| Compound | Space group | System | Theory | Remark | Result |
|---|---|---|---|---|---|
| Sr3Gd2W2O12 | Pn-3m | - | ML-HSE06 | - | formation energy per atom -2.85 eV/atom |
| CaGe on CdSe(0001) | - | - | ML-r2SCAN | - | interface energy per unit area -1.70 J/m² |
| amorphous Si73Mg27 oxynitride with 19% N | - | - | ML-r²SCAN+rVV10 | a learned potential made the glass | E-modulus 106 GPa |
| Li4HgZnTe2(10-17) surface | R-3m | - | ML-r²SCAN+rVV10 | - | E_surf 0.40 J/m² |
| NaCdB3O6 | Pna2_1 | - | ML-r2SCAN | - | static k value 6.13 |
| Br impurity in Ru at T = 400 K | - | - | ML-r2SCAN | - | intergranular segregation free energy -1.63 eV |
| SrLaFeTiO6 | Pc | - | ML-r²SCAN+U, with HSE06's ε∞ | - | static k value 51.1 |
| GaAs(110)/Ti2Ga interface | - | - | ML-r²SCAN with HSE06 band edges | this method failed a lab check | φ_Bn 0.43 eV |
| Ba9Ca4Sb8 | P-3m1 | 300 K | ML-r²SCAN+rVV10 | - | k_L (no isotope scattering) 0.94 W/(m·K) |
| CoNiSe4 bilayer | - | - | ML-r²SCAN+rVV10 | this method failed a lab check | separation work 0.686 J/m² |
| NbRh4Al5(111) surface | P4/mmm | - | ML-r²SCAN+rVV10 | - | E_surf 2.51 J/m² |
| TlK2PdF5 | P4/mbm | - | ML-r2SCAN | - | formation energy per atom -2.26 eV/atom |